Estimates for ideal, clean interfaces

Within ML-estimated r²SCAN+rVV10, Im-3m Ir3Ge7(100) on Im-3m V(100) is found to have a work of separation of 3.9 J/m².

the MgB9N (0001) (R-3m)/PdF4 (010) (Fdd2) interface was studied in ML-estimated r²SCAN+rVV10, where its work of separation equals 6.37 J/m².

I4/mcm CoSn2(110) on P4/nmm Ta2Se(001) was studied in ML-estimated r²SCAN+rVV10, where its work of separation equals 0.5 J/m².

P-6m2 WC(11-20) on P4/mmm BaNb4O6(001) was studied in ML-estimated r²SCAN+rVV10, where its work of separation equals 1.99 J/m².

Within ML-estimated r²SCAN+rVV10, the CoSn2 (110) (I4/mcm)/YB12 (111) (Fm-3m) interface is found to have a work of separation of 2.9 J/m².

Within ML-estimated r²SCAN+rVV10, the TbMg (100) (Pm-3m)/CdSe (110) (F-43m) interface (remark: this method failed a lab check: work of separation) is found to have a work of separation of 2.27 J/m².

Within ML-estimated r²SCAN+rVV10, the Nb5Ge3 (110) (I4/mcm)/HfSiS (001) (P4/nmm) interface is found to have a work of separation of 1.95 J/m².

Within ML-estimated r²SCAN+rVV10, Cd (0001) on a TiO2 (100) (rutile type) substrate (remark: this method failed a lab check: a work of adhesion's change between two substrates) is found to have a work of separation of 0.5 J/m².

F-43m ZnSe(100) on P4/nmm LiOH(001) was studied in ML-estimated r²SCAN+rVV10, where its work of separation equals 0.32 J/m².

Within ML-estimated r²SCAN+rVV10, the ZrGe (001) (Pnma)/CoGe2 (110) (Cmce) interface is found to have a work of separation of 2.58 J/m².

I41/amd HfSiO4(101) on P63/mmc InGaO3(10-12) was studied in ML-estimated r²SCAN+rVV10, where its work of separation equals 1.49 J/m².

Sr (001) on a Mo-terminated cubic perovskite-type SrMoO3 (001) substrate was studied in ML-estimated r²SCAN+rVV10 (remark: this method has passed no lab check, and failed one on pairs that react), where its work of separation equals 1.63 J/m².

Within ML-estimated r²SCAN+rVV10, F-43m InSb(111)A on Fm-3m Rb2S(111) is found to have a work of separation of 0.4 J/m².

Within ML-estimated r²SCAN+rVV10, Im-3m Na(111) on Fd-3m LaNi2(111) is found to have a work of separation of 0.91 J/m².

Within ML-estimated r²SCAN+rVV10, the ScAlO3 (100) (Pnma)/LiZnN (110) (F-43m) interface is found to have a work of separation of 1.9 J/m².

the HfC (100) (Fm-3m)/Ca2Sn (100) (Pnma) interface was studied in ML-estimated r²SCAN+rVV10 (remark: this method failed a lab check: work of separation), where its work of separation equals 0.98 J/m².